Rough figures, taken from calculations and perturbed at random

{"formula": "θ-Al2O3", "case": "Na in interstitial configuration [+1]", "xc": "approximate r2SCAN", "energy barrier for diffusion (excluding formation) (along [0 1 0]) [eV]": 0.51}